amorphous Si0.77Sr0.23O1.446N0.216 by ML-r2SCAN+rVV10 (remark: a learned potential made the glass) -> tensile modulus 75 GPa
amorphous Ge8Si23Se69 by ML-r2SCAN+rVV10 (remark: a learned potential made the glass) -> tensile modulus 12 GPa
amorphous Fe42Al30Co19Nb9 by ML-r2SCAN (remark: a learned potential made the glass; the modulus is about 15% above a fully relaxed glass's) -> tensile modulus 143 GPa
amorphous 60.9HfO2·24.2La2O3·14.9ZrO2 by ML-r2SCAN+rVV10 (remark: a learned potential made the glass) -> tensile modulus 112 GPa
amorphous Si57Co43 at 2.911 g/cm³ by ML-r2SCAN+rVV10 (remark: a learned potential made the glass) -> tensile modulus 228 GPa
amorphous Bi45Ge11Se44 by ML-r2SCAN+rVV10 (remark: a learned potential made the glass) -> tensile modulus 25 GPa
amorphous 68.1HfO2·22ZrO2·9.9Al2O3 by ML-r2SCAN+rVV10 (remark: a learned potential made the glass) -> tensile modulus 150 GPa
amorphous Al94Ti6 oxide by ML-r2SCAN+rVV10 (remark: a learned potential made the glass) -> tensile modulus 161 GPa